ML estimates.

ML-r²SCAN with hybrid band edges run on amorphous Zr0.9Be0.1O1.9 on GaN (remark: a learned potential made the glass; this method failed a lab check) finished: electron barrier = 1.38 eV
ML-HSE06 run on monoclinic Bi₂GaNbLa₂O₁₁ in C2/c (remark: without LO-TO splitting) finished: highest zone-center phonon frequency = 757 cm-1
an ML model of a dielectric-dependent hybrid + spin-orbit coupling run on AgNbO₃/BaTiₓGe₁₋ₓO₃ (x = 0.25) heterojunction, strained to SrHfO₃ (001) (remark: this method failed a lab check) finished: hole barrier from the first layer into the second = 0.50 eV
ML-HSE06 run on orthorhombic Ti₂HfO₆ in Fddd finished: predicted band gap = 4.35 eV